{"compound": "Sr3Si6B2Ir2Pt3", "space_group": "I4mm, No. 107", "method": "ML-r2SCAN", "absorptive part of the interband relative permittivity at 1.25 eV": 27.0}
{"compound": "W5V11", "space_group": "Pm-3m, No. 221", "method": "ML-r2SCAN", "absorptive part of the interband relative permittivity at 1.25 eV": 21.2}
{"compound": "Li3CaGePd18", "space_group": "P6_3/m, No. 176", "method": "ML-r2SCAN", "absorptive part of the interband relative permittivity at 1.25 eV": 30.9}
{"compound": "Zr2HfCa3As6", "space_group": "C2/m, No. 12", "method": "ML-r2SCAN", "absorptive part of the interband relative permittivity at 1.25 eV": 18.2}
{"compound": "Zn4CuSnAu2", "space_group": "P4/mmm", "method": "ML-r2SCAN", "absorptive part of the interband relative permittivity at 1.25 eV": 35.2}
{"compound": "La4MgS2", "space_group": "Cmcm", "method": "ML-r2SCAN", "absorptive part of the interband relative permittivity at 1.25 eV": 21.8}
{"compound": "YCu4In8", "space_group": "I4/mmm", "method": "ML-r2SCAN", "absorptive part of the interband relative permittivity at 1.25 eV": 56.5}
{"compound": "Ti2FeNiAg4Rh2", "space_group": "P-6m2", "method": "ML-r2SCAN", "absorptive part of the interband relative permittivity at 1.25 eV": 34.5}
{"compound": "Ag5AlMg10Ba3", "space_group": "Cmcm, No. 63", "method": "ML-r2SCAN", "absorptive part of the interband relative permittivity at 1.25 eV": 27.7}
{"compound": "Cu2Al7", "space_group": "P-3m1, No. 164", "method": "ML-r2SCAN", "absorptive part of the interband relative permittivity at 1.25 eV": 53.5}
{"compound": "La4PdZn", "space_group": "P4/mcc", "method": "ML-r2SCAN", "absorptive part of the interband relative permittivity at 1.25 eV": 42.0}
{"compound": "Pt56Ni7Ca", "space_group": "Fm-3m, No. 225", "method": "ML-r2SCAN", "absorptive part of the interband relative permittivity at 1.25 eV": 39.3}
{"compound": "ZnNi3Ba4", "space_group": "P4/mmm, No. 123", "method": "ML-r2SCAN", "absorptive part of the interband relative permittivity at 1.25 eV": 19.6}
{"compound": "Rh4NiLa2As3", "space_group": "P-4m2, No. 115", "method": "ML-r2SCAN", "absorptive part of the interband relative permittivity at 1.25 eV": 28.7}
{"compound": "ZnScSi2", "space_group": "P4/mmm, No. 123", "method": "ML-r2SCAN", "absorptive part of the interband relative permittivity at 1.25 eV": 29.6}
{"compound": "CrAl4C2", "space_group": "Cmcm, No. 63", "method": "ML-r2SCAN", "absorptive part of the interband relative permittivity at 1.25 eV": 15.7}